Compound; Method; Remark; Result
LaSc0.75Al0.25O3/LaScO3, (001) orientation, at the in-plane lattice constant of PbTiO3; an ML model of a dielectric-dependent hybrid + spin-orbit coupling; this method failed a lab check; conduction band offset (LaScO3 relative to LaAl0.25Sc0.75O3) -0.10 eV
K0.5Ag0.5Nb0.75Sb0.25O3/LaSc0.5Al0.5O3, (001) orientation, at the in-plane lattice constant of Ba0.5Pb0.5TiO3; an ML model of a dielectric-dependent hybrid + spin-orbit coupling; this method failed a lab check; conduction band offset (LaAl0.5Sc0.5O3 relative to K0.5Ag0.5Nb0.75Sb0.25O3) 3.27 eV
K0.5Ag0.5Nb0.5Sb0.5O3/NaSbO3, (001) orientation, at the in-plane lattice constant of La0.5Y0.5ScO3; an ML model of a dielectric-dependent hybrid + spin-orbit coupling; this method failed a lab check; conduction band offset (NaSbO3 relative to K0.5Ag0.5Nb0.5Sb0.5O3) -1.74 eV
NaSb0.5Ta0.5O3/KNbO3, (001) orientation, at the in-plane lattice constant of KTaO3; an ML model of a dielectric-dependent hybrid + spin-orbit coupling; this method failed a lab check; conduction band offset (KNbO3 relative to NaTa0.5Sb0.5O3) -1.45 eV
Pb0.5Ba0.5HfO3/PbSnO3, (001) orientation, at the in-plane lattice constant of BaSnO3; an ML model of a dielectric-dependent hybrid + spin-orbit coupling; this method failed a lab check; conduction band offset (PbSnO3 relative to Ba0.5Pb0.5HfO3) -1.44 eV
SrTiO3/SrZr0.25Ti0.75O3 on Sr0.5Pb0.5ZrO3(001); an ML model of a dielectric-dependent hybrid + spin-orbit coupling; this method failed a lab check; conduction band offset (SrZr0.25Ti0.75O3 relative to SrTiO3) 0.04 eV
β-Ga2O3/β-Ga1.75Al0.25O3, (−201) orientation, at the in-plane lattice constant of β-AlIn0.5Ga0.5O3; an ML model of a dielectric-dependent hybrid + spin-orbit coupling; this method failed a lab check; conduction band offset (β-Al0.25Ga1.75O3 relative to β-Ga2O3) 0.17 eV
SrSn0.75Ge0.25O3/NaTa0.5Sb0.5O3 on Ba0.5Pb0.5Ti0.25Ge0.75O3(001); an ML model of a dielectric-dependent hybrid + spin-orbit coupling; this method failed a lab check; conduction band offset (NaTa0.5Sb0.5O3 relative to SrSn0.75Ge0.25O3) 0.89 eV
Ba0.5Ca0.5Hf0.25Ti0.75O3/LaGa0.5Sc0.5O3 on SrZrO3(001); an ML model of a dielectric-dependent hybrid + spin-orbit coupling; this method failed a lab check; conduction band offset (LaGa0.5Sc0.5O3 relative to Ba0.5Ca0.5Hf0.25Ti0.75O3) 2.77 eV
SrHf0.5Sn0.5O3/SrSnO3 on PbSnO3(001); an ML model of a dielectric-dependent hybrid + spin-orbit coupling; this method failed a lab check; conduction band offset (SrSnO3 relative to SrHf0.5Sn0.5O3) -2.61 eV
BaTiO3/LaScO3, (001) orientation, at the in-plane lattice constant of KTaO3; an ML model of a dielectric-dependent hybrid + spin-orbit coupling; this method failed a lab check; conduction band offset (LaScO3 relative to BaTiO3) 2.82 eV
Ag0.5K0.5NbO3/CaHfO3, (001) orientation, at the in-plane lattice constant of KTaO3; an ML model of a dielectric-dependent hybrid + spin-orbit coupling; this method failed a lab check; conduction band offset (CaHfO3 relative to K0.5Ag0.5NbO3) 3.25 eV
PbTi0.25Zr0.75O3/SrZrO3, (001) orientation, at the in-plane lattice constant of KNbO3; an ML model of a dielectric-dependent hybrid + spin-orbit coupling; this method failed a lab check; conduction band offset (SrZrO3 relative to PbZr0.75Ti0.25O3) 1.39 eV
BaSnO3/AgTaO3, (001) orientation, at the in-plane lattice constant of PrScO3; an ML model of a dielectric-dependent hybrid + spin-orbit coupling; this method failed a lab check; conduction band offset (AgTaO3 relative to BaSnO3) 0.71 eV
β-Al0.75In0.25GaO3/β-Al1.25Ga0.75O3 on β-Al0.25In0.5Ga1.25O3(−201); an ML model of a dielectric-dependent hybrid + spin-orbit coupling; this method failed a lab check; conduction band offset (β-Al1.25Ga0.75O3 relative to β-Al0.75In0.25GaO3) 0.41 eV
PbSnO3/PbGe0.75Zr0.25O3, (001) orientation, at the in-plane lattice constant of KTaO3; an ML model of a dielectric-dependent hybrid + spin-orbit coupling; this method failed a lab check; conduction band offset (PbZr0.25Ge0.75O3 relative to PbSnO3) 0.17 eV
Ba0.5Pb0.5Hf0.75Ti0.25O3/KTaO3, (001) orientation, at the in-plane lattice constant of BiScO3; an ML model of a dielectric-dependent hybrid + spin-orbit coupling; this method failed a lab check; conduction band offset (KTaO3 relative to Ba0.5Pb0.5Hf0.75Ti0.25O3) -0.66 eV
β-Ga0.75Al1.25O3/β-Al1.25In0.5Ga0.25O3, (−201) orientation, at the in-plane lattice constant of β-Al0.25In0.25Ga1.5O3; an ML model of a dielectric-dependent hybrid + spin-orbit coupling; this method failed a lab check; conduction band offset (β-Al1.25In0.5Ga0.25O3 relative to β-Al1.25Ga0.75O3) -0.32 eV
KTaO3/Ba0.5Sr0.5Sn0.5Ti0.5O3, (001) orientation, at the in-plane lattice constant of PrScO3; an ML model of a dielectric-dependent hybrid + spin-orbit coupling; this method failed a lab check; conduction band offset (Ba0.5Sr0.5Sn0.5Ti0.5O3 relative to KTaO3) 1.18 eV
SrZr0.5Ti0.5O3/KTa0.5Nb0.5O3 on BaTiO3(001); an ML model of a dielectric-dependent hybrid + spin-orbit coupling; this method failed a lab check; conduction band offset (KTa0.5Nb0.5O3 relative to SrZr0.5Ti0.5O3) -1.19 eV
β-Al0.25In0.5Ga1.25O3/β-Al0.75In0.25GaO3 on β-Al0.5In0.5GaO3(001); an ML model of a dielectric-dependent hybrid + spin-orbit coupling; this method failed a lab check; conduction band offset (β-Al0.75In0.25GaO3 relative to β-Al0.25In0.5Ga1.25O3) 0.52 eV
β-Al1.25In0.25Ga0.5O3/β-Al1.5Ga0.5O3 on β-Sc2O3(001); an ML model of a dielectric-dependent hybrid + spin-orbit coupling; this method failed a lab check; conduction band offset (β-Al1.5Ga0.5O3 relative to β-Al1.25In0.25Ga0.5O3) 0.64 eV
BiSc0.5Al0.5O3/BaTiO3, (001) orientation, at the in-plane lattice constant of LSAT; an ML model of a dielectric-dependent hybrid + spin-orbit coupling; this method failed a lab check; conduction band offset (BaTiO3 relative to BiAl0.5Sc0.5O3) -0.78 eV
Sr0.5Pb0.5Zr0.75Hf0.25O3/PbSn0.25Zr0.75O3, (001) orientation, at the in-plane lattice constant of Ba0.5Pb0.5TiO3; an ML model of a dielectric-dependent hybrid + spin-orbit coupling; this method failed a lab check; conduction band offset (PbZr0.75Sn0.25O3 relative to Sr0.5Pb0.5Zr0.75Hf0.25O3) -1.04 eV